## Ca2Zn3In5 (Ibam)
ML-r²SCAN, from the Fermi surface results
mean plasma energy ħω_p: 4.82 eV

## WRu₂Ga₂Sc₇C₂ (P-3m1, No. 164)
ML-DFT-r2SCAN results
intraband plasma frequency: 3.10 eV

## ScIn12FeC3 (C2/m)
ML-DFT-r2SCAN results
intraband plasma frequency: 3.62 eV

## RhMgB (Pnma, No. 62)
ML-DFT-r2SCAN results
Drude plasma frequency calculated with r2SCAN: 4.26 eV

## Rh₆MgCa₅ (Immm, No. 71)
ML-DFT-r2SCAN results
intraband plasma frequency: 5.09 eV

## CuMgMo2N3 (P2/m)
ML-DFT-r2SCAN results
intraband plasma frequency: 2.72 eV

## PtZr₂P (P2₁/m, No. 11)
ML-DFT-r2SCAN results
intraband plasma frequency: 3.32 eV

## Rh₂SiZn (P2₁/m, No. 11)
ML-DFT-r2SCAN results
intraband plasma frequency: 4.86 eV

## AlAuSr₂P (Iba2, No. 45)
ML-r²SCAN+rVV10 results
intraband plasma frequency: 3.11 eV

## CoAu8Al2 (C2/m)
ML-DFT-r2SCAN results
intraband plasma frequency: 4.64 eV

## W₂In₄Y₂O₇ (R-3m, No. 166)
ML-DFT-r2SCAN results
intraband plasma frequency: 3.95 eV

## Ni₄YAs₂ (P4₂/mnm, No. 136)
ML-DFT-r2SCAN results
intraband plasma frequency: 2.92 eV

## Mg2HfFeRh4 (P4/mmm)
ML-DFT-r2SCAN results
intraband plasma frequency: 3.70 eV

## Au₆Co₅Ca (Cmmm, No. 65)
ML-DFT-r2SCAN results
intraband plasma frequency: 4.38 eV

## Zn₂Pd₃Fe (Cmmm, No. 65)
ML-DFT-r2SCAN results
intraband plasma frequency: 4.64 eV

## Co₂₈Fe₂₁GaMg₇ (Amm2, No. 38)
ML-DFT-r2SCAN results
intraband plasma frequency: 4.60 eV

## ZnIr₂Si (Cmcm, No. 63)
ML-DFT-r2SCAN results
intraband plasma frequency: 5.37 eV

## AuCo₂₁B₂₀ (Pm-3m, No. 221)
ML-DFT-r2SCAN results
intraband plasma frequency: 2.11 eV

## Al₃Mg₉Ca (C2/m, No. 12)
ML-DFT-r2SCAN results
intraband plasma frequency: 5.00 eV

## CuSc₂As (Cmcm, No. 63)
ML-DFT-r2SCAN results
intraband plasma frequency: 2.82 eV

## Ti₈N₁₁ (C2/m, No. 12)
ML-DFT-r2SCAN results
intraband plasma frequency: 2.21 eV

## Ta₄CoP₈W₃Au₂ (P-3m1, No. 164)
ML-DFT-r2SCAN results
intraband plasma frequency: 2.81 eV

## Mn4Ni5Si3 (Amm2)
ML-DFT-r2SCAN results
intraband plasma frequency: 2.15 eV

## PtIrMg₂Ca₄ (P1, No. 1)
ML-DFT-r2SCAN results
intraband plasma frequency: 2.89 eV